Approximate values from a learned model for possibly hypothetical materials:

Task: estimate the ML-DFT-r2SCAN result for (Ga,Tc)O$_{x}$-inserted amorphous SiO$_{2}$/HfO$_{2}$ (inserted cations: 75% Ga, 25% Tc) (remark: a learned potential made the glass; this method failed a lab check; the HfO2 is largely crystalline).
Answer: threshold shift 0.019 V

Q: What does ML-r2SCAN with HSE06 band edges give for an I-on-O substitution in RbHSO$_{4}$ in Pc, No. 7 (in the growth that favours it most) (remark: further charges may be stable)?
A: The formation energy with Fermi level in mid gap is 2.55 eV.

Task: estimate the ML-r2SCAN+rVV10 result for the (100) surface of Ag2MgSiTe2S2 in C2.
Answer: ionization energy 5.12 eV

Task: estimate the ML-DFT-r2SCAN result for Cs$_{2}$HfS$_{3}$ in Cmcm, No. 63.
Answer: electronic permittivity 4.11

Q: What does ML-DFT-r2SCAN give for SrCaSi in Pnma, No. 62?
A: The electronic permittivity by r2SCAN is 12.4.

Task: estimate the ML-r2SCAN+D3 result for a-Ga$_{0.64}$As$_{0.36}$ (remark: a learned potential made the glass).
Answer: predicted gap without tail states 1.65 eV

Task: estimate the ML-r2SCAN+rVV10 with HSE06 band edges result for WS$_{2}$(0001) deposited on tetragonal BaTiO$_{3}$(110).
Answer: valence offset (film less substrate) 1.64 eV

Task: estimate the ML-r2SCAN+rVV10 with HSE06 band edges result for SrSe(100) deposited on MgGeO$_{3}$(110).
Answer: valence offset (film less substrate) 2.82 eV